Machine-learning estimates, not calculations

1. rhombohedral LaAlO3, interstitial H atom and interstitial N side by side: ML-HSE06 (remark: shallow levels aren't counted) energy of the +4/+3 transition above the valence band top 0.44 eV
2. 4H-SiC (space group P63mc), nearest-neighbor pair of an extra, interstitial fluorine atom and a Be_i interstitial: surrogate HSE06 binding energy (positive if they attract) (between neutral defects) 3 eV
3. zinc-blende GaP (space group F-43m), Ge on the Ga sublattice with the Se_P substitutional defect as its nearest neighbour: ML-estimated HSE06 binding energy (Fermi level at the valence band's top) -0.59 eV
4. wurtzite AlN, complex of the Al vacancy and one Te atom in place of a host N atom at nearest-neighbour separation: estimated HSE06 complex binding energy for total charge +3 5.73 eV
5. theta-Al2O3 (space group C2/m), C_O-Cl_i complex: estimated HSE06 (remark: shallow levels aren't counted) position of the -2/-3 level above the VBM 5.51 eV
6. baddeleyite (ZrO2), S on O's site next to Sc on Zr's site: surrogate HSE06 binding energy (positive if they attract) (S_O(+6) + Sc_Zr(-1) → S_O–Sc_Zr(+5)) 1.81 eV
7. diamond-cubic Ge (space group Fd-3m), Te substituting for Ge with the Bi-on-Ge substitution as its nearest neighbour: ML-predicted HSE06 binding energy of the neutral pair 0.33 eV
8. SrTiO3 (space group I4/mcm), F migration by the vacancy mechanism, tetragonal, on O's site, paired with a vacancy of O, charge +1: ML-predicted r2SCAN activation energy for migration 1.78 eV
9. polar orthorhombic HfO2, H atom at an interstitial site beside Ca in place of one Hf atom: ML-HSE06 binding energy (positive if they attract) (Ca_Hf(0) + H_i(+1) → Ca_Hf–H_i(+1)) 0.34 eV
10. wurtzite GaN (space group P63mc), N vacancy next to an extra, interstitial Li atom: ML-estimated HSE06 binding energy for all-neutral constituents 1.3 eV
11. cubic In2O3, Mn_In substitution next to an extra, interstitial F atom: ML-predicted HSE06 binding energy when E_F lies at mid-gap 0.62 eV
12. rutile TiO2, nearest-neighbour configuration of a single Ca atom replacing Ti and an interstitial N atom: estimated HSE06 (remark: shallow levels aren't counted) ε(+3/+2) measured down from the conduction band edge 2.95 eV
13. zircon, ZrSiO4, diffusing Al interstitials, q = +1: surrogate r2SCAN energy barrier for diffusion (excluding formation) 1.21 eV
14. Co, interstitial N atoms, hcp: ML-predicted r2SCAN migration enthalpy 1.19 eV
15. ZnTe, H in interstitial configuration, q = -1, zinc-blende: estimated HSE06 rate-limiting migration barrier 0.87 eV
16. cubic Y2O3 (space group Ia-3), nearest-neighbor pair of an O interstitial and Ta substituting for Y: ML-predicted HSE06 association energy for Ta_Y(+2) + O_i(+1) → Ta_Y–O_i(+3) -0.45 eV